A fitted model's guesses

- rhombohedral NaHf2(PO4)3 (No. 167), Na-on-Hf antisite: ML-r2SCAN with HSE06 band edges (remark: further charges may be stable) (0/−) acceptor level above the valence band 1.49 eV
- tetragonal Cu2AlBS4 (No. 82), Be incorporated on the B sublattice: ML-r2SCAN with HSE06 band edges (remark: further charges may be stable) (0/−) acceptor level above the valence band 0.35 eV
- Mg3TeS2 (Cc), Sb on Te's site: ML-HSE (remark: further charges may be stable) (0/−) acceptor level above the valence band 1.60 eV
- Au2V2TeS3 (R-3), V vacancy: ML-r2SCAN with HSE06 band edges (remark: further charges may be stable) (0/−) acceptor level above the valence band 0.38 eV
- monoclinic Ba3SrLa2Ag2Te8 (No. 10), Sr monovacancy: ML-HSE (remark: further charges may be stable) (0/−) acceptor level above the valence band 0.17 eV
- rhombohedral MgSnO3 (No. 161), Li incorporated on the Mg sublattice: ML-r2SCAN with HSE06 band edges (remark: further charges may be stable) (0/−) acceptor level above the valence band 1.38 eV
- La2O3 (P-3m1), N on O's site: ML-PBE0 (remark: further charges may be stable) (0/−) acceptor level above the valence band 2.50 eV
- Sr2Zr3O8 (P21/c), Ag on Zr's site: ML-r2SCAN with HSE06 band edges (remark: further charges may be stable) (0/−) acceptor level above the valence band 1.72 eV
- LaSb3O9 (Cmcm), N on O's site: ML-HSE (remark: further charges may be stable) (0/−) acceptor level above the valence band 2.37 eV
- YAlIrO6 (P-31c), O on Y's site: ML-r2SCAN with HSE06 band edges (remark: further charges may be stable) (0/−) acceptor level above the valence band 1.34 eV
- triclinic Cd2Ga3P3Se2 (No. 2), Cd monovacancy: ML-r2SCAN+rVV10 with HSE06 band edges (remark: further charges may be stable) (0/−) acceptor level above the valence band 0.36 eV
- tetragonal CuGa2AsS2 (No. 119), N incorporated on the S sublattice: ML-r2SCAN with HSE06 band edges (remark: further charges may be stable) (0/−) acceptor level above the valence band 0.48 eV